Machine-learning estimates, not calculations

{"compound": "P4/mmm MnPt(110) on P63/mmc Hf(10-10)", "method": "ML-predicted r2SCAN+rVV10", "work of separation [J/m²]": 4.29}